Learned estimates of DFT results for materials that may not exist (not calculations):

Cs1 Ge1 H3 in Pnma, (011) facet
functional: ML-r2SCAN
surface energy: 0.12 J m-2

Si₀.₈Er₀.₂O₁.₉–SiGe interface
functional: ML-r2SCAN with hybrid band edges
remark: a learned potential made the glass; this method failed a lab check; 4f levels left out
electron injection barrier: 3.16 eV

Bi1 In1 Mg1 in P3m1, (101̄0) facet
functional: ML-r2SCAN+rVV10
workfunction: 4.00 eV

O3 Re1 Sr1 in C2/m
functional: ML-r2SCAN
bulk modulus K: 153 GPa

Ge1 Ir1 Sc1 in Pnma, (201) facet
functional: ML-r2SCAN
workfunction: 3.93 eV

amorphous Zr67Te33 oxide
functional: ML-r2SCAN
remark: a learned potential made the glass
static relative permittivity: 20.1

CaMg4Te5 in I4/mmm, Te vacancy
functional: ML-DD-RSH-CAM
remark: further charges may be stable
donor level (+/0) above E_v: 1.65 eV

Na1 Nb1 Se6 Sr3 in R3̄c
functional: ML-r2SCAN
remark: without LO-TO splitting
ω_max(Γ): 241 cm⁻¹

Cr1 Sc1 Se5 Sr2 in Cmc2₁, point defect V_Se
functional: ML-HSE06
remark: further charges may be stable
donor level (+/0) above E_v: 1.32 eV

Ag1 Cu2 P1 Se4 in I4̄2m, point defect Zr_Ag
functional: ML-r2SCAN with HSE06 band edges
remark: further charges may be stable
donor level (+/0) above E_v: 1.02 eV

Ba1 O4 S1 in P2₁/c, point defect Sᵢ
functional: ML-r2SCAN with HSE06 band edges
remark: further charges may be stable
acceptor ionization energy (0/-): 4.62 eV

Bi2(SO3)2(SO4) in C2/c, (310) surface, from the bulk band edges
functional: ML-HSE06
E_vac − E_VBM: 7.98 eV